At the ML-HSE06 level, Fe3ScO6 [R32] shows an estimated VBM–CBM gap of 3.38 eV.
According to ML-HSE06, CuPdVO6 [P2_1/m] has an estimated VBM–CBM gap of 1.33 eV.
According to ML-HSE06, Ag8CoGa7O16 [P1] has an estimated VBM–CBM gap of 1.46 eV.
At the ML-QSGW level, As11Os7S11 [P-31m] shows an estimated VBM–CBM gap of 0.86 eV.
According to ML-HSE06, Cs2Ba2Ac4Zn3O12 [P-1] has an estimated VBM–CBM gap of 4.11 eV.
At the ML-HSE06 level, CdSbS2Cl [Pnma] shows an estimated VBM–CBM gap of 2.47 eV.
At the ML-HSE06 level, Rb2MgZrO4 [I-4] shows an estimated VBM–CBM gap of 5.17 eV.
According to ML-DD-r2SCANH with spin-orbit coupling, K3LiCr2O8 [P-3m1] has an estimated VBM–CBM gap of 6.29 eV.
According to ML-HSE06, Cu3AsO6 [P-1] has an estimated VBM–CBM gap of 1.83 eV.
At the ML-HSE06 level, V3FeCuRuO12 [C2/m] shows an estimated VBM–CBM gap of 1.88 eV.
According to ML-HSE06, BiSO4F [P3] has an estimated VBM–CBM gap of 5.69 eV.
According to ML-HSE06, Ba5Sc3GaO5 [P4/mbm] has an estimated VBM–CBM gap of 0.00 eV.
According to ML-HSE06, Al3Ti5Co3Se2Ge5 [C2] has an estimated VBM–CBM gap of 0.94 eV.
According to ML-PBE0, AgNa5Ba3O6 [P2_1/m] has an estimated VBM–CBM gap of 4.12 eV.
At the ML-DD-r2SCANH with spin-orbit coupling level, YBi5O9 [Cm] shows an estimated VBM–CBM gap of 2.70 eV.
According to ML-HSE06, Lu2V21CuGe7O42 [C2/c] has an estimated VBM–CBM gap of 1.36 eV.
At the ML-evGW0 level, Na4Np4Tl4Sn3Te9 [P-3] shows an estimated VBM–CBM gap of 0.83 eV.
According to ML-GW (G0W0 from HSE06), Au6Ni6BiSbP4 [Im-3] has an estimated VBM–CBM gap of 0.20 eV.
According to ML-G0W0 with spin-orbit coupling, Ba6N3Cl2F [P2_1/c] has an estimated VBM–CBM gap of 2.09 eV.
According to ML-QSGW, Cs3Ba2SrBi3 [Amm2] has an estimated VBM–CBM gap of 1.49 eV.
At the ML-HSE06 level, Rb2ZnGeS4 [C2/c] shows an estimated VBM–CBM gap of 3.40 eV.
At the ML-HSE06 level, FeIn2Te3O [P1] shows an estimated VBM–CBM gap of 1.34 eV.
At the ML-HSE06 level, C5H5N5O2 [P-1] shows an estimated VBM–CBM gap of 3.12 eV.
At the ML-HSE06 level, Cs8K8Cd15AuCl48 [P1] shows an estimated VBM–CBM gap of 1.67 eV.
At the ML-HSE06 level, Na2AsPdRhS6 [Pnma] shows an estimated VBM–CBM gap of 1.96 eV.
At the ML-HSE06 level, Lu2CdSe4 [Imma] shows an estimated VBM–CBM gap of 1.85 eV.
According to ML-HSE06, CaSn3S4 [Cmmm] has an estimated VBM–CBM gap of 0.18 eV.
According to ML-HSEsol, CsKAgTlF6 [P-1] has an estimated VBM–CBM gap of 2.33 eV.
At the ML-HSE06 level, LiEr(CO3)2 [P2_1/m] (remark: 4f levels left out) shows an estimated VBM–CBM gap of 6.93 eV.
At the ML-HSE06 level, Cr2AlO4 [P4122] shows an estimated VBM–CBM gap of 3.02 eV.
At the ML-HSE06 level, C8H22I6N2Pb [P2_1/c] shows an estimated VBM–CBM gap of 2.79 eV.
At the ML-HSE06 level, Rb2PuAg4PbS6 [P-1] shows an estimated VBM–CBM gap of 0.99 eV.